Crystal & Space group & Method & Predicted bandgap energy [eV] \\
\hline
Hf6 Mg1 Sn1 & P4/mmm & ML-r²SCAN & 0.00 \\